Estimated by a model fitted to DFT

cassiterite (SnO2), nearest-neighbour pair of interstitial F and the Ca_Sn substitutional defect; estimated HSE06; defect-pair binding energy for Ca_Sn(0) + F_i(+1) → Ca_Sn–F_i(+1) 1.38 eV